Surrogate-model predictions for materials that may not exist (not first-principles results)

compound & symmetry & theory & optical index n \\
\hline
ZnAlSbTe & #160 & ML-r2SCAN0, of the electrons alone, at long wavelengths & 2.8 \\